Neural-network predictions (not simulated directly)

Calculations on K3Ga4Fe3As6O27 [P2_1/c, no. 14] (calculated at 300 K) with ML-r2SCAN+U yield a κL (isotopically pure) of 1.8 W/(m K).
Calculations on Mg3ZnCu2SnSe3S4 [P-1, no. 2] (calculated at 300 K) with ML-DFT-r2SCAN yield a κL (isotopically pure) of 4 W/(m K).
Calculations on YGa(BO3)2 [C2, no. 5] (calculated at 300 K) with ML-r2SCAN+rVV10 yield a κL (isotopically pure) of 5 W/(m K).
Calculations on tin terbium tantalum oxide (Sn2TbTaO6) [P2_1/c, no. 14] (calculated at 300 K) with ML-DFT-r2SCAN yield a κL (isotopically pure) of 1.8 W/(m K).
Calculations on copper mercury tin oxide (Cu2Hg2SnO5) [C2/c, no. 15] (calculated at 300 K) with ML-DFT-r2SCAN yield a κL (isotopically pure) of 5 W/(m K).
With ML-DFT-r2SCAN, we obtain for SnMo2O8 [P21/c] (at 300 K) a κL (isotopically pure) of 6 W/(m K).
With ML-DFT-r2SCAN, we obtain for NaHgPS4 [I-4, no. 82] (calculated at 300 K) a κL (isotopically pure) of 0.5 W/(m K).
With ML-DFT-r2SCAN, we obtain for Mg4GeSi [P4/mmm, no. 123] (calculated at 300 K) a κL (isotopically pure) of 9 W/(m K).
With ML-r2SCAN+U, we obtain for CoB2O4 [P-1, no. 2] (calculated at 300 K) a κL (isotopically pure) of 14 W/(m K).
With ML-DFT-r2SCAN, we obtain for K2Rb4Ti3W9O36 [P2_1, no. 4] (calculated at 300 K) a κL (isotopically pure) of 0.8 W/(m K).
Calculations on Ba2GeO3 [C2/m, no. 12] (calculated at 300 K) with ML-DFT-r2SCAN yield a κL (isotopically pure) of 1.3 W/(m K).
Calculations on chromium zirconium tantalum oxide (CrZrTaO6) [P2_1/m, no. 11] (calculated at 300 K) with ML-r2SCAN+U yield a κL (isotopically pure) of 9 W/(m K).
With ML-r2SCAN+rVV10, we obtain for barium cadmium bismuth phosphide (Ba2CdBiP) [P2_1/m, no. 11] (temperature: 300) an average LTC at 300 K excluding isotope scattering, from r2SCAN Boltzmann transport calculations of 1.2 W/(m K).
With ML-DFT-r2SCAN, we obtain for SrSc2SiO6 [Cmc21] (temperature: 300) an average LTC at 300 K excluding isotope scattering, from r2SCAN Boltzmann transport calculations of 4 W/(m K).
Calculations on potassium lead cobalt oxide (K2PbCoO4) [I-4, no. 82] (calculated at 300 K) with ML-r2SCAN+U yield a κL (isotopically pure) of 2.0 W/(m K).
Calculations on Y2Ge12Au2Se7S9 [P-1, no. 2] (temperature: 300) with ML-r2SCAN+D4 yield an average LTC at 300 K excluding isotope scattering, from r2SCAN Boltzmann transport calculations of 0.9 W/(m K).
With ML-DFT-r2SCAN, we obtain for NaSr4B3N6 [P2_1, no. 4] (calculated at 300 K) a κL (isotopically pure) of 1.9 W/(m K).
Calculations on Cu2Al2SSe3 [C2, no. 5] with ML-DFT-r2SCAN yield an average LTC at 300 K excluding isotope scattering, from r2SCAN Boltzmann transport calculations of 6 W/(m K).
Calculations on dysprosium nickel aluminum selenide (Dy3NiAlSe7) [P6_3, no. 173] (calculated at 300 K) with ML-DFT-r2SCAN yield a κL (isotopically pure) of 1.0 W/(m K).
Calculations on Ta2V6Cd5S4O21 [Cmc2_1, no. 36] (calculated at 300 K) with ML-r2SCAN+rVV10 yield a κL (isotopically pure) of 1.5 W/(m K).
Calculations on Sc4N2S3 [I4_1, no. 80] (calculated at 300 K) with ML-DFT-r2SCAN yield a κL (isotopically pure) of 7 W/(m K).
With ML-r2SCAN+rVV10, we obtain for zinc phosphide (ZnP2) [P2_1/c, no. 14] an average LTC at 300 K excluding isotope scattering, from r2SCAN Boltzmann transport calculations of 20 W/(m K).
With ML-DFT-r2SCAN, we obtain for lutetium beryllium aluminum oxide (LuBeAlO4) [Pnma, no. 62] (calculated at 300 K) a κL (isotopically pure) of 10 W/(m K).
With ML-DFT-r2SCAN, we obtain for barium terbium oxide (BaTb2O4) [P2_1/m, no. 11] (calculated at 300 K) a κL (isotopically pure) of 5 W/(m K).